These calculated values have been blurred a little, so none is exact

We ran approximate HSE on the S–Mg complex (S<sub>O</sub>–Mg<sub>Ga</sub>) in β-Ga<sub>2</sub>O<sub>3</sub> (remark: Mg_Ga–S_O(+5) has rearranged away from the named sites; Mg_Ga–S_O(+5) may not be converged) and found that its transition level above valence band (+5/+3) is 1.57 eV.
When the F–Mg complex (F<sub>i</sub>–Mg<sub>Si</sub>) in 4H-CSi is calculated with approximate HSE, the transition level below conduction band (+1/0) is 3.02 eV.
We ran approximate HSE on diffusion of the Si<sub>In</sub>-V<sub>In</sub> complex in bixbyite In<sub>2</sub>O<sub>3</sub> (q = -2) and found that its migration barrier (in all three dimensions) is 2.3 eV.
We ran approximate HSE on F diffusing interstitially in zircon-type HfO<sub>4</sub>Si (q = -1) and found that its migration barrier (along [0 0 1]) is 0.44 eV.
We ran approximate HSE on Zn on Sn's site next to a vacancy of O in rutile SnO2 [P42/mnm] and found that its binding energy (positive if they attract) (Zn_Sn(-2) + v_O(+2) → Zn_Sn–v_O(0)) is 2.57 eV.
When Al on Hf's site next to Si on Hf's site in HfZrO4 [Pc] (an ordered alloy) is calculated with approximate HSE (remark: some electrons of Al_Hf–Si_Hf(-3) may be the host's own), the transition level above valence band (-1/-3) is 4.99 eV.
When the F–Ti complex (F<sub>i</sub>–Ti<sub>Zr</sub>) in baddeleyite (O<sub>2</sub>Zr) is calculated with approximate HSE (remark: the host may rearrange around Ti_Zr–F_i(0); Ti_Zr–F_i can rearrange into a lower defect; the host may rearrange around F_i(0); F_i can rearrange into a lower defect), the binding energy (positive if they attract) (Ti_Zr(0) + F_i(0) → Ti_Zr–F_i(0)) is 0.13 eV.
When C on Ga's site next to a vacancy of N in wurtzite GaN [P63mc] is calculated with approximate HSE (remark: C_Ga–v_N can rearrange into a lower defect), the transition level above valence band (+1/0) is 3.72 eV.
When Al on Hf's site next to Ta on Hf's site in HfO2 [Pca21] is calculated with approximate HSE, the transition level above valence band (-1/-2) is 4.67 eV.
When the H–vacancy complex (H<sub>i</sub>–V<sub>O</sub>) in OZn is calculated with approximate HSE (remark: the atom fills the vacancy), the binding energy (positive if they attract) (Fermi level at the conduction band's bottom) is 1.11 eV.
When the O–O complex (O<sub>i</sub>–O<sub>i</sub>) in α-quartz O<sub>2</sub>Si [P3<sub>2</sub>21, #154] is calculated with approximate HSE, the transition level above valence band (0/-1) is 4 eV.
When the vacancy–Si complex (V<sub>N</sub>–Si<sub>B</sub>) in hexagonal BN is calculated with approximate HSE, the binding energy (positive if they attract) (Si_B(-1) + v_N(0) → Si_B–v_N(-1)) is 4.46 eV.
When Si on Ga's site next to a vacancy of Ga in zinc-blende GaAs [F-43m] is calculated with approximate HSE (remark: v_Ga can rearrange into a lower defect), the binding energy (positive if they attract) (Si_Ga(+1) + v_Ga(-1) → Si_Ga–v_Ga(0)) is 0 eV.
We ran approximate HSE on a boron–arsenic divacancy (V<sub>B</sub>–V<sub>As</sub>) in cubic AsB [F-43m, #216] (remark: v_As–v_B(-2) can rearrange into a lower defect; v_As–v_B can rearrange into a lower defect) and found that its transition level below conduction band (-2/-3) is -0.04 eV.
When Ca on Al's site next to Ga on Al's site in α-Al2O3 [R-3c] is calculated with approximate HSE, the transition level above valence band (0/-1) is 1.03 eV.
We ran approximate r²SCAN on K diffusing interstitially in bulk 2H-MoS<sub>2</sub> (q = +1) (remark: r2SCAN's barrier changed by -0.35 eV from the smaller supercell to the larger, so it may not be converged in the cell's size) and found that its migration barrier (within the (0 0 1) plane) is 1.24 eV.